formula  symmetry  system  theory  remark  result
Fr8TiSi3P8(11-23) surface  #160  -  ML-r2SCAN  -  valence band maximum below the vacuum level 2.33 eV
Li8V2Ru2S11  #164  -  ML-r²SCAN+U  -  incompressibility 61 GPa
fcc Cu(100)/tetragonal AgLaOS(102) interface  -  -  ML-r²SCAN+rVV10 with HSE06 band edges  this method failed a lab check  Schottky barrier to the conduction band 0.84 eV
Fe3ScN4  #62  -  ML-r2SCAN  -  predicted energy band gap 0.43 eV
Sr6ZrO8  #225  niobium incorporated on the zirconium sublattice  ML-DD-RSH-CAM  further charges may be stable  (0/-) defect level above the top of the valence band 6.17 eV
a-Al41.3Y2.2O39N17.5  -  -  ML-r²SCAN+rVV10  a learned potential made the glass  mass per unit volume 3.24 g/cc
Ca5SnS6  #12  aluminum incorporated on the tin sublattice  ML-DD-RSH-CAM  further charges may be stable  (0/-) defect level above the top of the valence band 2.63 eV
K2CeSnSe4  #10  -  ML-evGW0  -  predicted energy band gap 1.23 eV
P6/mmm SrPd5(10-10) on Pbam PbZrO3(001)  -  -  ML-r²SCAN+rVV10 with HSE06 band edges  this method failed a lab check  Schottky barrier to the conduction band 1.14 eV
cubic Ca(111) deposited on hexagonal BeO(10-10)  -  -  ML-r²SCAN+rVV10  this method failed a lab check  work of separation W_sep 0.86 J/m²
La2Se2S  R-3m  (0001) surface, from the bulk band edges  ML-HSE06  -  valence band maximum below the vacuum level 6.86 eV
Al2SiTe  #122  zinc incorporated on the aluminum sublattice, at the chemical potential limit most favorable to the defect  ML-r²SCAN+rVV10 with HSE06 band edges  further charges may be stable  energy of defect formation with the Fermi level at the gap centre 0.73 eV